Approximate values from a learned model for possibly hypothetical materials

Calculations on tetragonal Ba1 Fe2 S6 Sr1 (space group #123) with ML-r2SCAN+U yield an intraband plasma frequency of 2.81 eV. Calculations on interstitial zinc diffusion in orthorhombic V2 Zn5 (space group #72) (path: the easiest) with ML-r2SCAN on a learned potential's paths yield a migration barrier E$_m$ of 0.03 eV.